Estimates from a network trained on simulations for materials that may not exist.

Sr<sub>5</sub>AgPdPt<sub>2</sub>Au<sub>7</sub> [P2/m] | ML-r²SCAN | visible transmittance T<sub>vis</sub> at a film thickness of 10 nm 36 %
Y<sub>6</sub>SbTe<sub>3</sub>Se<sub>2</sub> [C2/m] | ML-r2SCAN+rVV10 | visible transmittance T<sub>vis</sub> at a film thickness of 10 nm 66 %
Ni<sub>4</sub>Se<sub>3</sub>S [Pmn2<sub>1</sub>] | ML-r²SCAN | visible transmittance T<sub>vis</sub> at a film thickness of 10 nm 35 %
HfPd<sub>2</sub>Sn [P4/mmm] | ML-r²SCAN | visible transmittance T<sub>vis</sub> at a film thickness of 10 nm 28 %
B<sub>6</sub>Mo<sub>7</sub>Pt<sub>7</sub>Rh<sub>2</sub> [P1] | ML-r²SCAN | visible transmittance T<sub>vis</sub> at a film thickness of 10 nm 15 %
SrScP [I4/mmm] | ML-r2SCAN+rVV10 | visible transmittance T<sub>vis</sub> at a film thickness of 10 nm 60 %
SrPdGe2Si [I4mm] | ML-r²SCAN | visible transmittance T<sub>vis</sub> at a film thickness of 10 nm 32 %
HfTa<sub>2</sub>W<sub>4</sub> [P1] | ML-r²SCAN | visible transmittance T<sub>vis</sub> at a film thickness of 10 nm 21 %
Mn<sub>3</sub>Pd<sub>7</sub> [I4/mmm] | ML-r²SCAN | visible transmittance T<sub>vis</sub> at a film thickness of 10 nm 19 %
CeCoSi<sub>3</sub> [I4mm] | ML-r²SCAN | visible transmittance T<sub>vis</sub> at a film thickness of 10 nm 19 %
NpMn<sub>4</sub>Al<sub>18</sub>Co<sub>20</sub> [P4mm] | ML-r²SCAN | visible transmittance T<sub>vis</sub> at a film thickness of 10 nm 26 %
Sr<sub>4</sub>Sb<sub>2</sub>F [I4/mmm] | ML-r2SCAN+rVV10 | visible transmittance T<sub>vis</sub> at a film thickness of 10 nm 67 %